Formula & Space group & Case & Method & Remark & Result \\
\hline
melt-quenched amorphous (Hf0.88Sn0.12)O2 & - & - & ML-r2SCAN+rVV10 & a learned potential made the glass & density 9.1 g/cm³ \\
barium indium antimonide Ba3InSb3 & Cmce & - & ML-r2SCAN+rVV10 & - & mean electron mass 0.5 m_e \\
potassium tetrafluoroaurate & I4/mcm & - & ML-HSE06 & - & electronic permittivity 2.2 \\
Nd2ScY2 intermetallic & P4/mbm & (2 0 1) facet & ML-r2SCAN & - & work function 3.2 eV \\
β-ScGaO3/β-(AlxIn1−x)2O3 (x = 0.75) interface grown on β-AlGaO3(001) & - & - & an ML model of a dielectric-dependent hybrid + SOC & this method failed a lab check & electron barrier from the first layer into the second -0.4 eV \\
CsSrAlO3 & P213 & - & ML-r2SCAN & - & electronic permittivity by r2SCAN 3.0 \\
amorphous Zn0.9Ga0.1O1.05 on GaN & - & - & ML-r2SCAN with hybrid band edges & a learned potential made the glass; this method failed a lab check & electron barrier -0.6 eV \\
amorphous Hf36Sr29Al23Si12 oxide & - & - & ML-r2SCAN+rVV10 & a learned potential made the glass & density 5.7 g/cm³ \\
Ge6O11(OH)2 & C2/m & - & ML-HSE06 & - & electronic permittivity 3.1 \\
BaZn(BO3)F & P-6 & Mn_Zn & ML-HSE06 & further charges may be stable & transition level above valence band (0/-1) 5.2 eV \\
Ge2TeS & Pm & Va_Ge & ML-HSE06 & further charges may be stable & transition level above valence band (0/-1) 0.0 eV \\
KTaO3/SrxPb1−xSnO3 (x = 0.5) interface grown on LaAlO3(001) & - & - & an ML model of a dielectric-dependent hybrid + SOC & this method failed a lab check & hole barrier from the first layer into the second -1.0 eV \\
zirconium ruthenium oxide ZrRuO4 & P2/c & neutral Va_O, at the O-rich extreme & ML-r2SCAN & - & defect formation energy 3.8 eV \\
CdSe/In0.0625Al0.9375As0.3125Sb0.6875 interface grown on Zn0.375Cd0.625Se(001) & - & - & ML-HSE06 + SOC & this method failed a lab check & electron barrier from the first layer into the second 1.1 eV \\
magnesium scandium tantalum oxide Mg2ScTaO6 & P21/c & - & ML-PBE0 & - & predicted band gap 6.5 eV \\
Rb3Sr2Hg2Bi3F20 & Cmmm & - & ML-r2SCAN & - & predicted band gap 3.4 eV \\
InSi2Sb & Pc & temperature: 300 & ML-r2SCAN+rVV10 & - & mean lattice thermal conductivity with one isotope of each element at 300 K by the Boltzmann equation in r2SCAN 18 W/(m K) \\
lanthanum aluminum oxide La3AlO6 & Cmc21 & Mg_Al & ML-HSE06 & further charges may be stable & transition level above valence band (0/-1) 0.8 eV \\
potassium hafnium nitride KHf3N4 & R-3m & - & ML-r2SCAN & - & plasma frequency 3.4 eV \\
Sc16AlZn4AuC4 & Cm & - & ML-r2SCAN & - & energy of formation -0.5 eV/atom \\
Ba2PdPtAu6 & C2/m & (40-1) surface & ML-r2SCAN & - & work function 3.7 eV \\
strontium hafnium oxide Sr2HfO4 & I4/mmm & Br_O & ML-r2SCAN with HSE06 band edges & further charges may be stable & transition level above valence band (+1/0) 5.0 eV \\
niobium vanadium selenide Nb6V2Se19 & I23 & - & ML-r2SCAN & - & phonon-limited resistivity at 300 K 206 μΩ cm \\
HfPdSi & P-6m2 & - & ML-HSE06 & - & predicted band gap 0.0 eV \\